Machine-learning estimates, not calculations

formula  method  remark  result
rhombohedral B₆P(011̄2)/hexagonal SrP(101̄0) junction  surrogate r2SCAN+rVV10  -  work of interfacial separation 1.7 J/m²
film of K(110) on SrVO₃(110)  surrogate r2SCAN+rVV10  this method has passed no lab check, and failed one on pairs that react  work of separation (WoS) 0.83 J/m²
cubic LuPd(110)/tetragonal AgInSe₂(110) junction  surrogate r2SCAN+rVV10  this method failed a lab check: work of separation  work of interfacial separation 1.83 J/m²
monoclinic TaS₃(101̄)/SiC(110) (F4̄3m) junction  surrogate r2SCAN+rVV10  this method failed a lab check: work of separation  work of interfacial separation 0.42 J/m²
tetragonal TiH₂(101)/trigonal Ta₂C(101̄0) junction  surrogate r2SCAN+rVV10  -  work of interfacial separation 4.68 J/m²
tetragonal TiAl(110)/tetragonal TaO₂(100) junction  surrogate r2SCAN+rVV10  -  work of interfacial separation 2.24 J/m²
tetragonal ZrSiSe(001)/cubic ScB₁₂(100) junction  surrogate r2SCAN+rVV10  -  work of interfacial separation 0.88 J/m²
Cr(110) on Ga-ended Ti2GaC(0001) (211 MAX structure)  surrogate r2SCAN+rVV10  this method has passed no lab check, and failed one on pairs that react  work of separation (WoS) 3.83 J/m²
I4/mcm Cr5B3(101) on Fm-3m Ni(110)  surrogate r2SCAN+rVV10  -  work of interfacial separation 4.97 J/m²
orthorhombic LaInO₃(100)/cubic Na₂S(110) junction  surrogate r2SCAN+rVV10  -  work of interfacial separation 0.84 J/m²
hexagonal Ti₂InN(0001)/cubic PbSe(100) junction  surrogate r2SCAN+rVV10  this method failed a lab check: work of separation  work of interfacial separation 3.13 J/m²
Fm-3m LaTe(100) on I4/mcm Nb5Si3(110)  surrogate r2SCAN+rVV10  -  work of interfacial separation 1.96 J/m²
film of Ga(010) on YF₃(111)  surrogate r2SCAN+rVV10  this method failed a lab check: a work of adhesion's change between two substrates  work of separation (WoS) 0.44 J/m²
tetragonal TiAl(001)/chalcopyrite AgAlTe₂(103) junction  surrogate r2SCAN+rVV10  this method failed a lab check: work of separation  work of interfacial separation 2.74 J/m²
rhombohedral Sb(011̄5)/tetragonal MgF₂(100) junction  surrogate r2SCAN+rVV10  this method failed a lab check: work of separation  work of interfacial separation 0.17 J/m²
CsCl-type ThTe(100)/CsCl-type PrCd(111) junction  surrogate r2SCAN+rVV10  -  work of interfacial separation 2.21 J/m²